Estimated by a model fitted to DFT

At the ML-HSE06 hybrid DFT level, B on Si's site next to Be on Si's site in ZrSiO4 (I41/amd) (remark: shallow levels aren't counted) shows an E(+1/0) - E_VBM of 0.57 eV.

According to estimated HSE06 hybrid DFT, Si at the N position adjacent to Mg at the Ga position in GaN (gallium nitride) (remark: shallow levels aren't counted) has an E(+5/+4) - E_VBM of 0.4 eV.